LaF3 (Pnma) by ML-r²SCAN → hole effective mass m$_p$* 5 m_0
I4/mmm TaNi2(001) on Pmc21 InGaN2(010) [wurtzite (10-10)], fit 2 by ML-r2SCAN+rVV10 with HSE06 band edges (remark: this method failed a lab check) → φ$_{Bn}$ 0.0 eV
rhombohedral BaNa$_5$ZrSb(10-14) surface (R3m, No. 160) by ML-r²SCAN → E$_{vac}$ − E$_F$ 2.5 eV
tetragonal LaThTaZn$_2$Au$_3$ (P4mm, No. 99) by ML-r²SCAN → plasma energy ħω_p 3.8 eV
orthorhombic Lu$_2$Re$_7$N$_{14}$ (Ama2, No. 40), neutral v$_{N}$, N-rich regime by ML-r²SCAN → ΔE$_f$ 0.5 eV
monoclinic TiO$_2$ (titanium dioxide) (C2/m, No. 12), F$_{O}$ by ML-r2SCAN with HSE06 band edges (remark: further charges may be stable) → (0/+) defect level above the top of the valence band 3.9 eV
melt-quenched amorphous Se$_{0.61}$Ge$_{0.19}$Te$_{0.14}$Si$_{0.06}$ by ML-HSE (remark: a learned potential made the glass) → estimated band gap (tail states excluded) 2.1 eV
In$_x$Ga$_{1-x}$As (x = 0.8125)–In$_{0.3125}$Al$_{0.6875}$As$_{0.6875}$P$_{0.3125}$ heterointerface on GaAs(110) by ML-HSE06+SOC (remark: this method failed a lab check) → conduction band lineup (second layer measured from the first layer) 0.6 eV
melt-quenched amorphous silicon boron oxynitride (B/(Si+B) = 0.31, N/(N+O) = 0.35) by ML-r2SCAN+rVV10 (remark: a learned potential made the glass) → density ρ 2.3 g/cm³
hexagonal BaRh$_5$(11-21) surface (P6/mmm, No. 191) by ML-r²SCAN → E$_{vac}$ − E$_F$ 3.6 eV
As2BN (P-1) by ML-GGA-PBEsol → enthalpy of formation -0.5 eV/atom
Y2Tl (I4/mcm) by ML-r²SCAN → compression modulus 55 GPa